Crystal	Space group	Functional	Rigidity modulus [GPa]
tetragonal ZnAg₂Tc	P4/nmm	ML-r²SCAN	46